Estimates, from a fitted model

For each compound: ML-estimated formation enthalpy [eV/atom]; ML-estimated point of fusion [kelvins]
Bi2PBr5Cl6 is -0.78 440
InCoO<sub>3</sub> is -1.56 1800
ZrSb<sub>3</sub> is -0.53 1400
Nd<sub>7</sub>O<sub>12</sub> is -3.67 2500
Mn<sub>2</sub>SeO<sub>4</sub> (Fd-3m) is -1.62 1300
Cd3N2 is 0.25 1200
MgTlF<sub>5</sub> is -2.70 960
Cs<sub>2</sub>MoF<sub>6</sub> is -2.94 900